Estimated by a model fitted to DFT

formula  symmetry  case  method  result
4H-SiC  -  Ti on Si's site next to interstitial Cu  ML-HSE06  binding energy (positive if they attract) (Ti_Si(0) + Cu_i(0) → Ti_Si–Cu_i(0)) 0.92 eV
wurtzite GaN  -  Mn on interstitial sites carrying total charge +1  ML-estimated r2SCAN  rate-limiting migration barrier 1.23 eV
monoclinic HfO2  P21/c  N-on-O substitution directly beside Si at a site normally held by O  surrogate HSE06  energy gain upon N_O(-1) + Si_O(-2) → N_O–Si_O(-3) -0.33 eV